| formula | space group | functional | maximum phonon gap [1/cm] |
|---|---|---|---|
| RuMg₇Sc₃ | P6₃/mmc, No. 194 | ML-r2SCAN | 3 |
| α-BiSeO₃Cl | - | ML-r2SCAN | 138 |